ML estimates for materials that may not exist (not first-principles results).

Calculations on orthorhombic Ca8GePtF2 (space group Cmcm) with ML-r²SCAN yield an elastic constant C13 of 29 GPa.
With ML-r²SCAN, we obtain for tetragonal Ru4Zn2SnGe (space group P4/mmm) an elastic constant C13 of 166 GPa.
With ML-r²SCAN, we obtain for rhombohedral Ru3Ge2 (space group R-3m) an elastic constant C13 of 144 GPa.
With ML-r²SCAN, we obtain for monoclinic ScSi6Ni6Pd5 (space group P2_1/m) an elastic constant C13 of 149 GPa.
Calculations on hexagonal Sc5Al3N (space group P6_3/mcm) with ML-r²SCAN yield an elastic constant C13 of 43 GPa.
Calculations on triclinic Zr15Nb4Ga2WN18 (space group P1) with ML-r²SCAN yield an elastic constant C13 of 159 GPa.
Calculations on tetragonal NdAlGeO6 (space group P4_2nm) with ML-r2SCAN+U yield an elastic constant C13 of 136 GPa.
Calculations on orthorhombic LaPt4Sb (space group Cmmm) with ML-r²SCAN yield an elastic constant C13 of 127 GPa.
With ML-r²SCAN, we obtain for hexagonal PtAuGe (space group P6_3mc) an elastic constant C13 of 111 GPa.
Calculations on C18H12P6NiS4 (space group P3221) with ML-r2SCAN+rVV10 yield an elastic constant C13 of 10 GPa.
Calculations on tetragonal Al2ZrRh (space group P4mm) with ML-r²SCAN yield an elastic constant C13 of 108 GPa.
With ML-r2SCAN+rVV10, we obtain for monoclinic InSe2 (space group C2/m) an elastic constant C13 of 20 GPa.
With ML-r²SCAN, we obtain for monoclinic PrRhSi (space group P2_1/c) an elastic constant C13 of 85 GPa.
Calculations on Ga2TeSeS (space group Cc) with ML-r2SCAN+rVV10 yield an elastic constant C13 of 18 GPa.
Calculations on tetragonal Nb2TeSe8 (space group I422) with ML-r2SCAN+rVV10 yield an elastic constant C13 of 15 GPa.
With ML-r²SCAN, we obtain for orthorhombic ScMgGa4 (space group Immm) an elastic constant C13 of 44 GPa.